Surrogate-model predictions for materials that may not exist:

Calculations on Sb on Al's site in Al4In7GaSb12 [P-1] with ML-HSE06 hybrid DFT (remark: further charges may be stable) yield a transition level above valence band (+1/0) of 0.68 eV.

With an ML model of the study of a defect (r2SCAN+rVV10, against HSE06's band edges), we obtain for interstitial C in B2C18O4F12 [P21/c] (remark: further charges may be stable) a defect's formation energy in mid-gap, under the growth that favours it of 3.13 eV.

With ML-RPBE, we obtain for a (110)-oriented Mg4Pd surface [I4/mmm] an adsorption energy of O by RPBE of -1.70 eV.

With ML-HSE06 hybrid DFT, we obtain for NiMn6Se8 [R-3] a predicted band gap of 0.00 eV.

With ML-HSE06 hybrid DFT, we obtain for 81SiO2·11.9Ta2O5·7.1Sc2O3 glass (remark: a learned potential made the glass) a predicted gap with tail states of 5.26 eV.

With ML-r2SCAN meta-GGA, we obtain for Nb2Ga8RuRh9 [Pmmn] a plasma frequency of 3.06 eV.

With ML-HSE06 + SOC, we obtain for the interface of In0.1875Al0.125Ga0.6875As with In0.0625Al0.9375As0.625P0.375 on GaAs(001) (remark: this method failed a lab check) an electron barrier from the first layer into the second of 0.06 eV.

With ML-HSE06 hybrid DFT, we obtain for an indium dopant on a tin site (In_Sn) in Zn2SnSiP4 [I-4] (remark: further charges may be stable) a transition level above valence band (0/-1) of 0.03 eV.

With ML-r2SCAN meta-GGA, we obtain for paired Bi-on-Pb and Pb-on-Bi antisites in PdPbBi [I4mm] (charge: 0) an energy to exchange two nearby atoms of 0.10 eV.

Calculations on GaAs0.125P0.875/GaAs0.4375P0.5625 on In0.0625Al0.9375P(001) with ML-HSE06 + SOC (remark: this method failed a lab check) yield a hole barrier from the first layer into the second of -0.20 eV.

Calculations on the interface of In0.0625Al0.9375As0.5P0.5 with Sn on Si0.15625Ge0.84375(001) with ML-HSE06 + SOC (remark: this method failed a lab check) yield a hole barrier from the first layer into the second of -1.40 eV.

With ML-r2SCAN meta-GGA, we obtain for Ba2Y3Ge4 [P2_1/c] a formation energy of -0.86 eV per atom.